compound & symmetry & theory & plasma frequency [eV] \\
\hline
Y2MgSi2 & P4/mbm & ML-DFT-r2SCAN & 2.67 \\
Ho₆Pt₂Te₃S & I4mm, #107 & ML-r2SCAN+rVV10 & 2.44 \\
Sr₂RhF₄ & Cmmm, #65 & ML-DFT-r2SCAN & 1.55 \\
Rh₃Sn₂Bi & P-62m, #189 & ML-DFT-r2SCAN & 4.53 \\
Sc₄Hf₂Zr & Immm, #71 & ML-DFT-r2SCAN & 2.56 \\
In₆Ga₉Pt₁₃ & P-6m2, #187 & ML-DFT-r2SCAN & 4.46 \\
Ca₂V₆Ga₃Ge₂Pt & Cmcm, #63 & ML-DFT-r2SCAN & 2.03 \\
Cu₃Si & P-3m1, #164 & ML-DFT-r2SCAN & 7.44 \\
Sr₂Ca₃Y₃Ni₂ & Pm-3m, #221 & ML-DFT-r2SCAN & 2.32 \\
Al₂Ga₂Co₃ & R-3m, #166 & ML-DFT-r2SCAN & 3.51 \\
LaIn₃Ga₂Cu₃ & C2/m, #12 & ML-DFT-r2SCAN & 4.77 \\
Zr₈Al₄Bi₃Sb₉ & F-43m, #216 & ML-DFT-r2SCAN & 2.07 \\
La6Zr2Pa4SiN10 & Cmcm & ML-DFT-r2SCAN & 2.44 \\
Sc₇Co₂Te₂ & Imm2, #44 & ML-r2SCAN+rVV10 & 1.36 \\
BiFeTaGa₆ & P4₂nm, #102 & ML-r2SCAN+U & 2.30 \\
SrScCuPd₅ & I4/mcm, #140 & ML-DFT-r2SCAN & 3.68 \\
Y2Ag4Al3 & Fmmm & ML-DFT-r2SCAN & 4.02 \\
Sr₅LaAu₆ & Immm, #71 & ML-DFT-r2SCAN & 4.57 \\
CrGeON & P4/mmm, #123 & ML-DFT-r2SCAN & 6.18 \\
SrCa4Ag2 & P21/m & ML-DFT-r2SCAN & 2.84 \\
Sr₂AgAu₃In₄ & P-4m2, #115 & ML-DFT-r2SCAN & 5.14 \\
MgHfZn11 & C2/m & ML-DFT-r2SCAN & 4.95 \\
Fe₈Ag & I4/mmm, #139 & ML-DFT-r2SCAN & 5.72 \\
Ni₅Ag₄OsPt & P4/mmm, #123 & ML-DFT-r2SCAN & 4.42 \\
Sc₄RhNi₂Cd & R-3m, #166 & ML-DFT-r2SCAN & 4.42 \\
Ag5Au6Ga & Cmmm & ML-DFT-r2SCAN & 7.31 \\
AgBi2SnS5 & Cmc21 & ML-r2SCAN+rVV10 & 1.94 \\
Ba₆IrPdIn₂ & R3, #146 & ML-DFT-r2SCAN & 1.66 \\
LiMg5S8 & F-43m & ML-DFT-r2SCAN & 1.76 \\
BaMg₁₄Zn₃Ir₂Au₆ & C2/m, #12 & ML-DFT-r2SCAN & 3.93 \\
TiRh₃Ir₂ & P2₁/m, #11 & ML-DFT-r2SCAN & 4.37 \\
Pt₃CuZn₄ & I4/mmm, #139 & ML-DFT-r2SCAN & 6.95 \\